Surrogate-model predictions

Task: estimate the surrogate HSE06 result for the Li–P complex (Li(i)–P(Al)) in AlN.
Answer: E_bind (positive if bound) for neutral defects 2.08 eV

Task: estimate the surrogate HSE06 result for the Si–Na complex (Si(Ge)–Na(Ge)) in tetragonal GeO2.
Answer: E_bind (positive if bound) for Na(Ge)• + Si(Ge)× -> (Na(Ge)-Si(Ge))• 0.49 eV

Task: estimate the ML-estimated HSE06 result for the Fe–Fe complex (Fe(i)–Fe(Ga)) in beta-Ga2O3 (No. 12).
Answer: E_bind (positive if bound) for Fe(Ga)′ + Fe(i)× -> (Fe(Ga)-Fe(i))′ 0.43 eV

Task: estimate the ML-HSE06 result for the Na–Sc complex (Na(i)–Sc(Si)) in alpha-quartz SiO2.
Answer: E_bind (positive if bound) for Sc(Si)′ + Na(i)′ -> (Sc(Si)-Na(i))′′ 0.07 eV

Q: What does ML-estimated HSE06 give for the vacancy–Cl complex (V(C)–Cl(Si)) in 4H-SiC?
A: The E_bind (positive if bound) for EF at the CBM is 3.17 eV.

Q: What does ML-HSE06 give for Ag on C's site next to Al on C's site in C (Fd-3m)?
A: The E_bind (positive if bound) for EF at midgap is 2.7 eV.

Task: estimate the estimated HSE06 result for the Si–Mo complex (Si(Hf)–Mo(Hf)) in m-HfO2.
Answer: E_bind (positive if bound) for Mo(Hf)•• + Si(Hf)• -> (Mo(Hf)-Si(Hf))••• 0.21 eV

Task: estimate the surrogate HSE06 result for the Si–Ga complex (Si(W)–Ga(S)) in tungstenite (WS2) (No. 194).
Answer: E_bind (positive if bound) for Ga(S)× + Si(W)′ -> (Ga(S)-Si(W))′ 1.35 eV

Task: estimate the estimated HSE06 result for the N–Ag complex (N(O)–Ag(La)) in A-La2O3.
Answer: E_bind (positive if bound) for Ag(La)′′ + N(O)× -> (Ag(La)-N(O))′′ 0.36 eV

Task: estimate the ML-predicted HSE06 result for the N–Sn complex (N(i)–Sn(Ga)) in GaN.
Answer: E_bind (positive if bound) for neutral defects 1.28 eV

Q: What does ML-predicted HSE06 give for Fe on Zn's site next to Sc on Ga's site in InGaZnO4 (P2/m) (an ordered alloy)?
A: The E_bind (positive if bound) for Fe(Zn)• + Sc(Ga)× -> (Fe(Zn)-Sc(Ga))• is 0.07 eV.

Q: What does ML-HSE06 give for Al on Sn's site next to Y on Sn's site in alpha-SnO (P4/nmm)?
A: The E_bind (positive if bound) for neutral defects is 0.64 eV.

Task: estimate the surrogate HSE06 result for Si on Al's site next to W on Al's site in rhombohedral LaAlO3 (R-3c).
Answer: E_bind (positive if bound) for Si(Al)• + W(Al)′ -> (Si(Al)-W(Al))× 0.2 eV

Q: What does ML-predicted HSE06 give for the O–Ca complex (O(i)–Ca(Zr)) in ordered Hf0.5Zr0.5O2 (No. 7) (long-range-ordered alloy)?
A: The E_bind (positive if bound) for Ca(Zr)′′ + O(i)× -> (Ca(Zr)-O(i))′′ is 0.49 eV.

Task: estimate the ML-predicted HSE06 result for Be on Sr's site next to N on O's site in tetragonal SrTiO3 (I4/mcm).
Answer: E_bind (positive if bound) for Be(Sr)× + N(O)′ -> (Be(Sr)-N(O))′ 0.17 eV

Q: What does estimated HSE06 give for a vanadium interstitial complexed with a Li interstitial in GaAs?
A: The E_bind (positive if bound) for Li(i)• + vanadium(i)• -> (Li(i)-vanadium(i))•• is -0.07 eV.

Task: estimate the ML-estimated HSE06 result for the P–Be complex (P(Ge)–Be(Ge)) in zinc-blende Si0.5Ge0.5 (long-range-ordered alloy).
Answer: E_bind (positive if bound) for neutral defects 1.69 eV

Task: estimate the estimated HSE06 result for the F–Y complex (F(i)–Y(In)) in InP.
Answer: E_bind (positive if bound) for EF at midgap 0.41 eV

Q: What does ML-estimated HSE06 give for the Na–Al complex (Na(i)–Al(Si)) in Si?
A: The E_bind (positive if bound) for EF at the CBM is 0.57 eV.

Task: estimate the estimated HSE06 result for the Zn–I complex (Zn(Y)–I(O)) in C-type Y2O3.
Answer: E_bind (positive if bound) for EF at the CBM 1.04 eV

Q: What does ML-HSE06 give for the Sr–Ge complex (Sr(Ca)–Ge(Ca)) in fluorite CaF2?
A: The E_bind (positive if bound) for neutral defects is 0.17 eV.

Q: What does ML-HSE06 give for the Zr–Sc complex (Zr(Ti)–Sc(Ti)) in anatase TiO2?
A: The E_bind (positive if bound) for Sc(Ti)′ + Zr(Ti)× -> (Sc(Ti)-Zr(Ti))′ is -0.06 eV.

Task: estimate the estimated HSE06 result for the Cu–Si complex (Cu(i)–Si(O)) in cuprite Cu2O.
Answer: E_bind (positive if bound) for neutral defects 0.55 eV

Q: What does ML-HSE06 give for Sb on W's site next to Zn on W's site in 2H-WSe2 (P63/mmc)?
A: The E_bind (positive if bound) for Sb(W)′ + Zn(W)′ -> (Sb(W)-Zn(W))′′ is -0.2 eV.